Estimates, from a fitted model

The accepted ML-estimated minimum direct gap of Te₂BAu is 0.54 eV.